Surrogate-model predictions

formula, functional, remark, work of separation [J/m²]
film of Pnma PtSi(100) on P42/nmc HfO2(101), ML-r2SCAN+rVV10, this method failed a lab check: work of separation, 1.85
film of Pm-3m ScRh3(111) on Fm-3m NiSi2(110), ML-r2SCAN+rVV10, -, 4.01
film of P21/m TaSe3(10-1) on Pm-3m VTc(111), ML-r2SCAN+rVV10, -, 2.33
film of R-3m PtCoO2(0001) on P63/mmc WSe2(0001), ML-r2SCAN+rVV10, this method failed a lab check: work of separation, 2.17
film of Fm-3m Co2FeAl(100) on P6/mmm TaB2(10-11), ML-r2SCAN+rVV10, -, 4.38
film of I-42m Zr3GeO8(001) on Fm-3m CaO(100), ML-r2SCAN+rVV10, -, 1.09
film of P63/mmc ZrNi3(10-10) on Pnma NiSi(001), ML-r2SCAN+rVV10, -, 4.04
film of Pnma Ni2Si(101) on P6/mmm YGa2(10-11), ML-r2SCAN+rVV10, -, 2.94
TiAl(101) on W5Si3(101) (W5Si3 structure), ML-r2SCAN+rVV10, "this method has passed no lab check, and failed one on pairs that react", 4.03
film of R-3m PtCoO2(0001) on Pm-3m ThTe(110), ML-r2SCAN+rVV10, -, 4.69
film of R-3m NaHoS2(0001) on Fm-3m CaF2(111), ML-r2SCAN+rVV10, -, 0.45
film of P63/mmc AuSn(10-10) on P-4m2 AlInAs2(112) [zincblende (110)], ML-r2SCAN+rVV10, this method failed a lab check: work of separation, 1.27
P6/mmm YCu5(10-10) on Fm-3m CaS(100), ML-r2SCAN+rVV10, this method failed a lab check: work of separation, 1
film of Pm-3m YbHg(110) on Fm-3m Ag(111), ML-r2SCAN+rVV10, -, 2.05